ML estimates:

Calculations on Ga<sub>0.3125</sub>Al<sub>0.6875</sub>As/In<sub>0.1875</sub>Al<sub>0.375</sub>Ga<sub>0.4375</sub>As, pseudomorphic on Ge(110) with ML-HSE06+SOC (remark: this method failed a lab check) yield a CBO (In<sub>0.1875</sub>Al<sub>0.375</sub>Ga<sub>0.4375</sub>As relative to Al<sub>0.6875</sub>Ga<sub>0.3125</sub>As) of -0.07 eV.
Calculations on In<sub>0.75</sub>Al<sub>0.25</sub>As<sub>0.3125</sub>P<sub>0.125</sub>Sb<sub>0.5625</sub>/Hg<sub>0.3125</sub>Mg<sub>0.6875</sub>Se<sub>0.25</sub>Te<sub>0.75</sub>, pseudomorphic on CdTe(001) with ML-HSE06+SOC (remark: this method failed a lab check) yield a CBO (Hg<sub>0.3125</sub>Mg<sub>0.6875</sub>Se<sub>0.25</sub>Te<sub>0.75</sub> relative to In<sub>0.75</sub>Al<sub>0.25</sub>As<sub>0.3125</sub>P<sub>0.125</sub>Sb<sub>0.5625</sub>) of 0.44 eV.
With ML-HSE06+SOC, we obtain for Si0.59375Ge0.28125Sn0.125/GaAs on InP(110) (remark: this method failed a lab check) a CBO (GaAs relative to Si<sub>0.59375</sub>Ge<sub>0.28125</sub>Sn<sub>0.125</sub>) of -0.08 eV.
Calculations on Al<sub>0.8125</sub>Ga<sub>0.1875</sub>As<sub>0.6875</sub>P<sub>0.3125</sub>/In<sub>0.25</sub>Al<sub>0.75</sub>As<sub>0.3125</sub>Sb<sub>0.6875</sub>, pseudomorphic on In<sub>0.875</sub>Al<sub>0.125</sub>As(001) with ML-HSE06+SOC (remark: this method failed a lab check) yield a CBO (In<sub>0.25</sub>Al<sub>0.75</sub>As<sub>0.3125</sub>Sb<sub>0.6875</sub> relative to Al<sub>0.8125</sub>Ga<sub>0.1875</sub>As<sub>0.6875</sub>P<sub>0.3125</sub>) of 0.69 eV.
With ML-HSE06+SOC, we obtain for AlSb<sub>0.5</sub>As<sub>0.5</sub>/In<sub>0.375</sub>Al<sub>0.3125</sub>Ga<sub>0.3125</sub>As, pseudomorphic on Al<sub>0.5625</sub>Ga<sub>0.4375</sub>P(001) (remark: this method failed a lab check) a CBO (In<sub>0.375</sub>Al<sub>0.3125</sub>Ga<sub>0.3125</sub>As relative to AlAs<sub>0.5</sub>Sb<sub>0.5</sub>) of 0.27 eV.
With ML-HSE06+SOC, we obtain for Si0.40625Ge0.59375/Si0.5Ge0.5 on Si0.75Ge0.25(001) (remark: this method failed a lab check) a CBO (Si<sub>0.5</sub>Ge<sub>0.5</sub> relative to Si<sub>0.40625</sub>Ge<sub>0.59375</sub>) of -0.03 eV.
Calculations on In0.1875Al0.5Ga0.3125Sb/GaAs0.125Sb0.875 on In0.0625Al0.4375Ga0.5As0.5Sb0.5(001) with ML-HSE06+SOC (remark: this method failed a lab check) yield a CBO (GaAs<sub>0.125</sub>Sb<sub>0.875</sub> relative to In<sub>0.1875</sub>Al<sub>0.5</sub>Ga<sub>0.3125</sub>Sb) of -0.18 eV.
Calculations on In<sub>0.9375</sub>Al<sub>0.0625</sub>As<sub>0.375</sub>P<sub>0.625</sub>/In<sub>0.25</sub>Al<sub>0.75</sub>As<sub>0.75</sub>Sb<sub>0.25</sub>, pseudomorphic on InP(110) with ML-HSE06+SOC (remark: this method failed a lab check) yield a CBO (In<sub>0.25</sub>Al<sub>0.75</sub>As<sub>0.75</sub>Sb<sub>0.25</sub> relative to In<sub>0.9375</sub>Al<sub>0.0625</sub>As<sub>0.375</sub>P<sub>0.625</sub>) of 0.67 eV.
With ML-HSE06+SOC, we obtain for cadmium sulfide/Mg<sub>0.9375</sub>Zn<sub>0.0625</sub>Se, pseudomorphic on InP(001) (remark: this method failed a lab check) a CBO (Zn<sub>0.0625</sub>Mg<sub>0.9375</sub>Se relative to CdS) of 1.17 eV.
Calculations on GaSb<sub>0.6875</sub>P<sub>0.3125</sub>/AlSb<sub>0.5625</sub>P<sub>0.4375</sub>, pseudomorphic on GaAs(001) with ML-HSE06+SOC (remark: this method failed a lab check) yield a CBO (AlP<sub>0.4375</sub>Sb<sub>0.5625</sub> relative to GaP<sub>0.3125</sub>Sb<sub>0.6875</sub>) of -0.32 eV.
Calculations on Al<sub>0.125</sub>Ga<sub>0.875</sub>As<sub>0.5625</sub>Sb<sub>0.4375</sub>/Al<sub>0.375</sub>In<sub>0.625</sub>As, pseudomorphic on GaAs(001) with ML-HSE06+SOC (remark: this method failed a lab check) yield a CBO (In<sub>0.625</sub>Al<sub>0.375</sub>As relative to Al<sub>0.125</sub>Ga<sub>0.875</sub>As<sub>0.5625</sub>Sb<sub>0.4375</sub>) of -0.31 eV.
Calculations on In<sub>0.375</sub>Al<sub>0.625</sub>As<sub>0.375</sub>P<sub>0.625</sub>/Hg<sub>0.5</sub>Zn<sub>0.375</sub>Mg<sub>0.125</sub>S, pseudomorphic on GaAs(001) with ML-HSE06+SOC (remark: this method failed a lab check) yield a CBO (Hg<sub>0.5</sub>Zn<sub>0.375</sub>Mg<sub>0.125</sub>S relative to In<sub>0.375</sub>Al<sub>0.625</sub>As<sub>0.375</sub>P<sub>0.625</sub>) of -0.96 eV.
Calculations on Ga<sub>0.375</sub>Al<sub>0.625</sub>As/In<sub>0.0625</sub>Al<sub>0.0625</sub>Ga<sub>0.875</sub>As, pseudomorphic on In<sub>0.25</sub>Al<sub>0.75</sub>As(001) with ML-HSE06+SOC (remark: this method failed a lab check) yield a CBO (In<sub>0.0625</sub>Al<sub>0.0625</sub>Ga<sub>0.875</sub>As relative to Al<sub>0.625</sub>Ga<sub>0.375</sub>As) of -0.45 eV.
Calculations on gallium antimonide/In<sub>0.6875</sub>Al<sub>0.125</sub>Ga<sub>0.1875</sub>Sb, pseudomorphic on Al<sub>0.875</sub>Ga<sub>0.125</sub>Sb(110) with ML-HSE06+SOC (remark: this method failed a lab check) yield a CBO (In<sub>0.6875</sub>Al<sub>0.125</sub>Ga<sub>0.1875</sub>Sb relative to GaSb) of 0.11 eV.
Calculations on Ge/Si0.46875Ge0.53125 on GaAs(110) with ML-HSE06+SOC (remark: this method failed a lab check) yield a CBO (Si<sub>0.46875</sub>Ge<sub>0.53125</sub> relative to Ge) of -0.12 eV.
With ML-HSE06+SOC, we obtain for gallium arsenide/Ga<sub>0.75</sub>Al<sub>0.25</sub>As, pseudomorphic on InP(001) (remark: this method failed a lab check) a CBO (Al<sub>0.25</sub>Ga<sub>0.75</sub>As relative to GaAs) of 0.20 eV.